compound & symmetry & system & theory & result \\
\hline
cubic Y2Pt3Bi2(110) surface & I213 & - & ML-RPBE & ΔE_O (RPBE) -0.74 eV \\
hexagonal CaAcSb2(0001) surface & P63/mmc & - & ML-RPBE & ΔE_N (RPBE) 0.56 eV \\
ZrYHg & Pnma & (210) surface & ML-RPBE & ΔE_C (RPBE) 1.04 eV \\
monoclinic Nb21Co6B7(010) surface & Cm & - & an ML model of the study of adsorption in HSE06 (starting from r²SCAN+rVV10's structures) & HSE06 ΔE_ads(S) -3.64 eV \\